At the ML-r²SCAN level, orthorhombic ZnPdHo(210) (Pnma) shows an E_vac − EF of 3.6 eV. At the ML-r²SCAN level, monoclinic PaMgHo4Te6 (Cm) (remark: 4f levels left out) shows an estimated E_gap of 0.0 eV. At the ML-r2SCAN+rVV10 level, Ba4Sb2O(101) [I4/mmm] covered by PtSi(011) [Pnma] (remark: this method failed a lab check) shows an interfacial work of separation of 1.5 J/m2. At the ML-r²SCAN level, a-Al2O3 with a Ca3W overlayer, interfacial oxygen 4.5 nm⁻² (remark: a learned potential made the glass) shows an unrelaxed Wad of 2.6 J/m2. At the ML-r2SCAN+U level, Sr2NiO3Cl (P4/nmm) shows a Drude plasma energy ħΩ_p of 1.2 eV. At the ML-r²SCAN level, amorphous Ta54La35Cu11 oxide (remark: a learned potential made the glass) shows a static dielectric constant of 21. According to ML-r2SCAN+U, tetragonal FeSrO2 (P4/mmm) (remark: without LO-TO splitting) has a maximum zone-center phonon frequency (no LO-TO splitting) of 528 cm^-1. At the ML-HSE level, rhombohedral RuCaSO6 (R-3m) shows an estimated E_gap of 2.1 eV.